# Learned estimates of DFT results for materials that may not exist

formula & symmetry & functional & bandwidth of hyperbolic dispersion [eV] \\
\hline
MgSc$_8$Ti$_2$Ni$_{11}$Sn$_4$ & P4/mmm & ML-r2SCAN & 0.000 \\
BaMg$_5$Sn$_6$ & Immm & ML-r2SCAN & 0.000 \\
Pd2B & Fdd2 & ML-r2SCAN & 0.000 \\
HfMn$_3$Pt$_4$ & R$\bar{3}$m & ML-r2SCAN & 0.000 \\
ordered ZnGa$_{1.5}$Al$_{0.5}$ & P$\bar{4}$m2 & ML-r2SCAN & 0.000 \\
ZnCu3Pt13Rh & P-6 & ML-r2SCAN & 0.000 \\
Th$_4$AlSi$_3$ & Amm2 & ML-r2SCAN & 0.000 \\
NiPdIrLa$_2$ & No. 129 & ML-r2SCAN & 0.000 \\
SrScRh2 & R-3m & ML-r2SCAN+rVV10 & 0.000 \\
LaRhP & I4$_1$md & ML-r2SCAN & 0.000 \\
Y$_2$SnTe & R$\bar{3}$m & ML-r2SCAN+rVV10 & 0.000 \\
hafnium digermanide & Cmcm & ML-r2SCAN & 0.000 \\
Au$_2$GaSn$_3$ & Cm & ML-r2SCAN & 0.000 \\
AgPd$_4$Ge & Amm2 & ML-r2SCAN & 0.000 \\
NiAgAs$_4$ & P4/mmm & ML-r2SCAN & 0.000 \\
La12Cu6Si5Ge6 & Immm & ML-r2SCAN & 0.000 \\
Mg$_6$Ag$_5$Pt & Cmmm & ML-r2SCAN & 0.000 \\
CaCoGa & P$\bar{6}$2m & ML-r2SCAN & 0.000 \\
Ga$_3$Cu$_2$Pd$_3$Ru$_4$ & P3m1 & ML-r2SCAN & 0.000 \\
YGaCuSi$_2$ & I$\bar{4}$m2 & ML-r2SCAN & 0.000 \\
Ti$_4$AlAu$_2$Se & P$\bar{6}$m2 & ML-r2SCAN & 0.000 \\
Nb3AuAl2 & Cmmm & ML-r2SCAN & 0.000 \\
Ti$_3$IrSe$_8$ & R$\bar{3}$m & ML-r2SCAN+rVV10 & 0.220 \\
Ge4Te3S & Cmmm & ML-r2SCAN+rVV10 & 0.000 \\